Estimates for ideal, clean interfaces

rhombohedral nickel(II) sulfide (02-21)/cubic SrMg(110) junction; estimated r2SCAN+rVV10; work of separation 2.52 J/m²
I4/mcm Cr5B3(001) on Pm-3m YbIn(110); estimated r2SCAN+rVV10; work of separation 3.18 J/m²
hexagonal tantalum disilicide (10-10)/NiAs-type rhodium monotelluride (10-10) junction; estimated r2SCAN+rVV10; work of separation 2.19 J/m²
hexagonal palladium monotelluride (0001)/cubic barium telluride (100) junction; estimated r2SCAN+rVV10 (remark: this method failed a lab check: work of separation); work of separation 0.81 J/m²
cubic yttrium monoselenide (100)/anti-ThCr2Si2-type La2BiO2(101) junction; estimated r2SCAN+rVV10; work of separation 1.08 J/m²
P63/mmc Os(10-10) on Fm-3m TiN(100); estimated r2SCAN+rVV10; work of separation 3.13 J/m²
cubic titanium carbide (100)/trigonal MgBe2N2(0001) junction; estimated r2SCAN+rVV10 (remark: this method failed a lab check: work of separation); work of separation 0.78 J/m²
scheelite calcium tungstate (001)/orthorhombic magnesium dititanate (110) junction; estimated r2SCAN+rVV10; work of separation 0.88 J/m²
orthorhombic platinum monogermanide (001)/rock-salt indium monotelluride (111) junction; estimated r2SCAN+rVV10; work of separation 1.17 J/m²
tetragonal Pt3Ge(101)/hexagonal palladium silicide (0001) junction; estimated r2SCAN+rVV10; work of separation 3.18 J/m²
tetragonal copper gallium telluride (110)/zinc-blende zinc telluride (110) junction; estimated r2SCAN+rVV10; work of separation 0.92 J/m²
Cmcm FeAl6(100) on P63/mmc Ti(0001); estimated r2SCAN+rVV10; work of separation 3.65 J/m²
I4/mmm WSi2(110) on P63/mmc MnSb(10-11); estimated r2SCAN+rVV10; work of separation 2.52 J/m²
trigonal platinum disulfide (0001)/rhombohedral NaRhO2(10-14) junction; estimated r2SCAN+rVV10; work of separation 0.93 J/m²
hexagonal ruthenium(10-10)/tetragonal gold(I) iodide (001) junction; estimated r2SCAN+rVV10 (remark: this method failed a lab check: work of separation); work of separation 1.26 J/m²
P63/mmc C(0001) on Fm-3m Ni(100); estimated r2SCAN+rVV10; work of separation 0.88 J/m²